Calculated results with some random noise added

According to approximate HSE, Li on Zn's site next to Sn on Ga's site in InGaZnO4 [P2/m] (an ordered alloy) has a transition level ε(2+/1+) measured from the VBM of 0.07 eV.